These notes report only estimates from a machine-learned model of what the named methods would give, not calculations or measurements. Some random noise has been added.

For a vacancy with three Se on neighbouring lattice sites in Si with a single Nb interstitial attached, the ML-HSE06 hybrid DFT trapping energy (energy released when the neutral cluster binds one more neutral interstitial) is 1.5 eV.
Question: For the H-H pair (H_O–Hᵢ) in cubic scandium oxide (#206), what is the pair binding energy for neutral pair from neutral constituents (> 0 is attractive) in ML-HSE06 hybrid DFT? Answer: about 2.1 eV.
The ML-HSE06 hybrid DFT functional places the binding energy Eb for neutral pair from neutral constituents (> 0 is attractive) for a complex of vanadium on the silicon site and ruthenium in an interstitial position in zinc-blende SiGe (ordered alloy phase) at 1.2 eV.
Turning to N substituting for Si at the junction of HfGe (FeB type) and SiGe(100) (remark: an idealized interface), the ML-r2SCAN meta-GGA best-site segregation energy (interface minus semiconductor interior) amounts to -3.4 eV.
At the ML-HSE06 hybrid DFT level, the binding energy (positive if they attract) (between neutral defects) for the strontium-vacancy pair (Sr_Si–V_C) in zincblende silicon carbide is about 4.8 eV.
For a Si dopant on an O site adjacent to a Sc interstitial in InGaZnO4 (indium gallium zinc oxide) (P2/m, #10, alloy with ordered site occupancy), the binding energy (positive if they attract) (between neutral defects) expected from ML-HSE06 hybrid DFT is 1.0 eV.
For the Sn2Bi2V cluster in diamond cubic Si (Fd-3m), the full dissociation energy (cost of separating the cluster into a vacancy and individual dopants, all neutral) expected from ML-HSE06 hybrid DFT is 5.2 eV.
Density functional theory with ML-HSE06 hybrid DFT puts the interstitial trapping energy for the C interstitial trapped by a monovacancy with two Mg substituted in its first shell in α-Ge (remark: all defects neutral) at 3.48 eV.
In the case of a S substitutional on O paired with a C substitutional on Zr in zircon (ZrSiO4), the binding energy Eb for neutral pair from neutral constituents (energy cost of separating the pair) from ML-HSE06 hybrid DFT is about 2.3 eV.
